# Neural-network predictions for possibly hypothetical materials (not simulated directly)

TaPd3 on BeTe (001)
functional: ML-DFT (r2SCAN)
interface energy: 0.88 J m-2

NaTaO2 in P63/mmc, (10-12) surface, from the bulk band edges
functional: ML-hybrid DFT (HSE06)
valence band maximum below the vacuum level: 3.79 eV

AlAs1−xPx (x = 0.375)–Ge1−xSnx (x = 0.09375) heterointerface, (110) orientation, at the in-plane lattice constant of Ge
functional: ML-HSE06 + spin-orbit coupling
remark: this method failed a lab check
VBO (AlAs0.625P0.375 − Ge0.90625Sn0.09375): -1.60 eV

a-W0.56Ta0.36B0.08O2.7
functional: ML-r²SCAN+rVV10
remark: a learned potential made the glass
density (d): 5.78 g cm⁻³

amorphous SiO2/HfO2 stack with an oxide layer whose cations are 50% neodymium and 50% tungsten
functional: ML-DFT (r2SCAN)
remark: a learned potential made the glass; this method failed a lab check; the HfO2 is largely crystalline
change in threshold voltage: -0.352 V

Si4SnGeP8 in P-3m1, no. 164, (0001) facet
functional: ML-r²SCAN+rVV10
work function φ: 5.37 eV

Ho3Ga5O12 in Ia-3d, O vacancy
functional: ML-DD-RSH-CAM
remark: further charges may be stable; 4f levels left out
transition level ε(0/+) measured from the VBM: 4.13 eV

tellurium in iridium at 550 K
functional: ML-DFT (r2SCAN)
intergranular segregation free energy: -1.34 eV

GaAs0.3125Sb0.6875/In0.625Al0.375As0.75Sb0.25 on In0.5625Al0.4375As(001)
functional: ML-HSE06 + spin-orbit coupling
remark: this method failed a lab check
CBO (In0.625Al0.375As0.75Sb0.25 − GaAs0.3125Sb0.6875): -0.18 eV

Rh12SrB6 in R-3m, no. 166, Rh and Sr on each other's sites, charge: 0
functional: ML-DFT (r2SCAN)
energy required to interchange two atoms on nearby lattice sites: 4.44 eV

Sr24Sb15O64P in R3m, no. 160
functional: ML-hybrid DFT (HSE06)
predicted energy gap: 4.15 eV

Be2La2SiO7 in C2/c, no. 15
functional: ML-DFT (r2SCAN)
compression modulus: 146 GPa

Sr2TiO4 (001)–Pt (111) interface
functional: ML-r²SCAN+rVV10 with HSE06 band edges
electron injection barrier: 1.41 eV

Al2Ba3Ge2 in Immm, no. 71, Al and Ge on each other's sites, charge: 0
functional: ML-DFT (r2SCAN)
energy required to interchange two atoms on nearby lattice sites: 0.48 eV

Cu2TlMg2La3O10 in Pmn21, no. 31
functional: ML-DFT (r2SCAN)
electron effective mass m*: 1.37 m_e

amorphous In69Zn19Hf7Ge5 oxide
functional: ML-DFT (r2SCAN)
remark: a learned potential made the glass
total dielectric constant (electronic + ionic): 15.9

Ti in P6/mmm, dilute Si solute
functional: ML-DFT (r2SCAN)
E_sol relative to the pure solute element: -1.32 eV

AgNiCuLa in C2, no. 5
functional: ML-HSE06+D3
predicted energy gap: 0.00 eV

LaSe (100)/Sb2Te3 (0001) interface
functional: ML-r²SCAN+rVV10 with HSE06 band edges
remark: this method failed a lab check
electron injection barrier: -0.45 eV

HgBaTe2S2 in R-3, no. 148
functional: ML-hybrid DFT (HSE06)
predicted energy gap: 1.43 eV

PbTiO3–KNbO3 heterointerface, (001) orientation, at the in-plane lattice constant of SrZr0.5Sn0.5O3
functional: an ML model of a dielectric-dependent hybrid + spin-orbit coupling
remark: this method failed a lab check
VBO (PbTiO3 − KNbO3): 0.75 eV

RuTiB in Cmcm, no. 63, (170) facet
functional: ML-DFT (r2SCAN)
surface energy: 2.89 J m-2

Al2O3 with a Ni3Tl overlayer
functional: ML-DFT (r2SCAN)
remark: a learned potential made the glass
work of adhesion W_ad for rigid separation: 0.50 J m-2

amorphous SiO2/HfO2 stack with an oxide layer whose cations are 75% holmium and 25% tantalum
functional: ML-DFT (r2SCAN)
remark: a learned potential made the glass; this method failed a lab check; the HfO2 is largely crystalline
change in threshold voltage: -0.235 V

amorphous Si6Se54Te40
functional: ML-r²SCAN with HSE06's shift
remark: a learned potential made the glass; this method failed a lab check
predicted Tauc band gap: 0.83 eV

BaAgAu3 in C2
functional: ML-DFT (r2SCAN)
E_f: -0.47 eV/atom

HfO2 with a Ru3La overlayer, with 4.5 O/nm² at the interface
functional: ML-DFT (r2SCAN)
remark: a learned potential made the glass
work of adhesion W_ad for rigid separation: 3.02 J m-2

amorphous Si64Nb36 oxide
functional: ML-r²SCAN with HSE06's shift
remark: a learned potential made the glass; this method failed a lab check
predicted Tauc band gap: 4.75 eV

ZrO2 with a Pt3La overlayer
functional: ML-DFT (r2SCAN)
remark: a learned potential made the glass
work of adhesion W_ad for rigid separation: 2.52 J m-2

Zn3AgPt2 in P4/mmm, no. 123, (100) facet
functional: ML-DFT (r2SCAN)
work function φ: 4.20 eV

AgO in P21/c
functional: ML-DFT (r2SCAN)
average lattice thermal conductivity κ_L at room temperature without isotope scattering (Boltzmann transport equation, r2SCAN): 7.1 W m⁻¹ K⁻¹

Cs4K8Y2U3F36 in P-1
functional: ML-DFT (r2SCAN)
effective mass of holes: 38 m_e